Estimated by a model fitted to DFT

Formula, Theory, W_sep [J/m^2]
orthorhombic rubidium trisulfide (010) on top of antiperovskite potassium auride oxide (110), ML-predicted r2SCAN+rVV10, 0.37
Pm-3m ZrRh3(100) on Im-3m W(111), ML-predicted r2SCAN+rVV10, 5.24